BaLaIr2Ga (#44) by ML-r2SCAN → bulk modulus 86 GPa